Rough figures, taken from calculations and perturbed at random

Task: estimate the approximate HSE06 result for Al on Hf's site next to interstitial H in Hf0.5Zr0.5O2 in hafnia's polar orthorhombic form, with Hf and Zr in alternate (001) planes.
Answer: complex binding energy for total charge -2 0.19 eV

Task: estimate the approximate HSE06 result for a nearest-neighbor pair of a hydrogen atom at an interstitial site and titanium in place of one molybdenum atom in 2H-MoS2.
Answer: neutral-state association energy 1.34 eV

Q: What does approximate HSE06 give for Hf substituting for Al paired with a single O interstitial at nearest-neighbour distance in sapphire (Al2O3) (remark: the host may rearrange around Hf_Al–O_i(-2))?
A: The fixed-charge binding energy (q = -2) is 1.51 eV.

Task: estimate the approximate HSE06 result for one Lu atom in place of a host Hf atom as a nearest neighbour of a single Cu interstitial in monoclinic HfO2 (P21/c).
Answer: energy lowering upon pairing, Lu_Hf(-1) + Cu_i(+1) → Lu_Hf–Cu_i(0) 0.6 eV

Task: estimate the approximate HSE06 result for one Cd atom in place of a host Ga atom paired with B substituting for Ga at nearest-neighbour distance in α-GaN.
Answer: stabilization energy of the pair in B_Ga(0) + Cd_Ga(-1) → B_Ga–Cd_Ga(-1) -0.19 eV

Q: What does approximate HSE06 give for F on O's site next to S on O's site in β-Ga2O3?
A: The binding energy for all-neutral constituents is 0.43 eV.

Task: estimate the approximate HSE06 result for one P atom in place of a host C atom immediately neighbouring a single Cl atom replacing C in 4H-SiC.
Answer: fixed-charge binding energy for Cl_C(0) + P_C(+1) → Cl_C–P_C(+1) -0.01 eV

Task: estimate the approximate HSE06 result for substitutional gallium on the silicon sublattice next to a nickel atom at an interstitial site in diamond cubic Si (Fd-3m).
Answer: fixed-charge binding energy for Ga_Si(-1) + Ni_i(0) → Ga_Si–Ni_i(-1) -0.14 eV